{"compound": "rhombohedral CoCrZn4", "space_group": "R-3", "method": "ML-r2SCAN meta-GGA", "sound velocity vT (shear mode) [km/s]": 2.58}
{"compound": "rhombohedral KNb(PO4)2", "space_group": "R-3", "method": "ML-r2SCAN meta-GGA", "elastic tensor component C33 [GPa]": 26}
{"compound": "monoclinic NaAm(CO3)2", "space_group": "C2/c", "method": "ML-r²SCAN shifted to the HSE06 gap", "reciprocal dispersive power": 30.2}
{"compound": "trigonal Co3Fe2BeGe3", "space_group": "P3m1", "method": "ML-r2SCAN meta-GGA", "highest magnetic moment on any atom [μ_B]": 2.74}